# Neural-network predictions (not first-principles results)

Calculations on Au₄Mg₅Pd in P-31m, #162 with ML-r2SCAN meta-GGA yield an electronic DOS g(EF) of 0.283 per eV per atom.